# Machine-learning estimates

When Mn₆Si₄BRh₆Pb (space group P3m1) is calculated with ML-r²SCAN, the electron-phonon resistivity at 300 K is 56 μΩ cm. We ran ML-r²SCAN on the (0001) surface of NaSO3 (space group R3m) and found that its valence band maximum below the vacuum level is 6.00 eV. We ran ML-r2SCAN+rVV10 on Ta₂O₅-Bi₂O₃ glass (molar ratio 63:37) (remark: a learned potential made the glass) and found that its material density is 8.17 g/cm3. We ran ML-r²SCAN on the (321) Nb₃P surface (space group Pm3̄n) and found that its surface energy per unit area is 2.22 J m⁻². We ran ML-r2SCAN+rVV10 on amorphous In71S15Si14 oxide (remark: a learned potential made the glass) and found that its material density is 5.61 g/cm3. When TaHf₂AgS₆ (space group P3̄1m) is calculated with ML-r²SCAN, the rigidity modulus is 23.2 GPa. When Te₈₁Lu₁₉ glass is calculated with ML-r2SCAN+rVV10 (remark: a learned potential made the glass), the E-modulus is 24.2 GPa. When a-SiO₂/a-HfO₂ (oxide layer: 50% Li + 50% Ho) is calculated with ML-r²SCAN (remark: a learned potential made the glass; this method failed a lab check; the HfO2 is largely crystalline), the V_th shift is -0.658 V.